At the ML-r2SCAN+rVV10 level, Ag2 S3 Si1 (No. 36) shows a predicted Eg of 1.7 eV.